* Mg14ZnCoO16 [P4/mmm]: ML-r²SCAN+U mh* 7.3 m₀
* CsSrAsO3 [P213]: ML-r2SCAN mh* 8.8 m₀
* TlH3Br4 [R-3c]: ML-r²SCAN+rVV10 mh* 1.07 m₀
* Rb3OF5 [P4/nmm]: ML-r²SCAN+U mh* 19.4 m₀